Rough figures, taken from calculations and perturbed at random

approximate HSE06 predicts that a complex of one C atom in place of a host O atom and interstitial H at nearest-neighbour separation in HfO2 in Pca21 has a binding energy (positive if they attract) (between neutral defects) of 4.21 eV. approximate HSE06 predicts that tin on the gallium site next to the nitrogen vacancy in wurtzite GaN has an energy released by the reaction Sn_Ga(+1) + v_N(-1) → Sn_Ga–v_N(0) of 1.78 eV. approximate HSE06 predicts that Be on Ga's site next to Ga on As's site in cubic GaAs has a binding energy with the Fermi level at the valence band's top of 0.27 eV. approximate HSE06 predicts that Ga in place of one Al atom paired with N on the O site in α-Al2O3 has a binding energy, neutral complex from neutral partners of -0.26 eV. approximate HSE06 predicts that oxygen on the carbon site beside boron in place of one carbon atom in 4H-SiC in P63mc has a fixed-charge binding energy (q = -1) of 0.04 eV.